# A fitted model's guesses

formula  space group  theory  remark  result
Cd in hcp Co at 700 K  -  ML-DFT-r2SCAN  -  grain-boundary segregation free energy ΔG_seg -0.6 eV
(0 0 1) monoclinic KYbSiS4 surface  P21, no. 4  ML-DFT-r2SCAN  -  ionization energy 4.4 eV
tetragonal Sc2HfCo3  P4/mmm, no. 123  ML-DFT-r2SCAN  -  incompressibility 117 GPa
Al23Si16O50N11 glass  -  ML-r²SCAN+rVV10  a learned potential made the glass  material density 2.9 g/cm3
(1 1 0) orthorhombic La3Ni surface  Pnma, no. 62  ML-DFT-r2SCAN  -  γ_surf 0.8 J m⁻²
crystalline TiZrN2/a-Al2O3 gate stack  -  ML-DFT-r2SCAN  a learned potential made the glass; this method failed a lab check  EWF 3.2 eV
Ta3Ca/a-ZrO2 gate stack  -  ML-DFT-r2SCAN  a learned potential made the glass; this method failed a lab check  EWF 3.5 eV
monoclinic Mg8NiAg2  C2/m, no. 12  ML-DFT-r2SCAN  -  enthalpy of formation -0.1 eV/atom
orthorhombic Ga31AsN32  Imm2, no. 44  ML-DFT-r2SCAN  -  r2SCAN high-frequency relative permittivity 6.1
hexagonal GaTh3N2  P63/mmc, no. 194  ML-r²SCAN, quasi-harmonic to first order  -  α_V/3 at 300 K (r2SCAN) 8 ×10⁻⁶ K⁻¹
film of V3B4 (112) [Immm] on SnO2 (100) [P42/mnm], coincidence cell 3  -  ML-r²SCAN+rVV10 with HSE06 band edges  this method failed a lab check  Schottky barrier to the conduction band -0.4 eV
P6/mmm NbB2(0001) on P63/mmc SrCuAs(0001)  -  ML-r²SCAN+rVV10  this method failed a lab check  work of separation W_sep 1.5 J m⁻²
trigonal CaHfTeO6  P-31c, no. 163  ML-DFT-r2SCAN  -  G 52 GPa
rhombohedral Sr2Rh3Si  R-3m, no. 166  ML-DFT-r2SCAN  -  plasma energy ħω_p 4.2 eV
interface between Pb (111) and BaF2 (110)  -  ML-r²SCAN+rVV10 with HSE06 band edges  -  Schottky barrier to the conduction band 3.8 eV
Nd2W2O9  P21/c  ML-DFT-r2SCAN  -  ε_s 23